## Rb₂PbCl₂F₄ in #139
ML-DFT-r2SCAN results
cohesive energy (E_coh): 3.4 eV/atom

## Sr₄Cr₄O₁₁ in #12
ML-DFT-r2SCAN results
cohesive energy (E_coh): 5.5 eV/atom

## Cu₂MgGeSe₄ in #82
ML-DFT-r2SCAN results
cohesive energy (E_coh): 3.5 eV/atom

## CaRh₃Sb₂ in #12
ML-DFT-r2SCAN results
cohesive energy (E_coh): 4.6 eV/atom

## Ca₃GaSrTe₂ in #160
ML-r2SCAN+rVV10 results
cohesive energy (E_coh): 3.6 eV/atom

## ScIn3Si2 in Pbcm
ML-DFT-r2SCAN results
cohesive energy (E_coh): 3.6 eV/atom

## KSnF₅ in #15
ML-DFT-r2SCAN results
cohesive energy (E_coh): 4.1 eV/atom

## Y₅InTe₈ in #82
ML-r2SCAN+rVV10 results
cohesive energy (E_coh): 4.7 eV/atom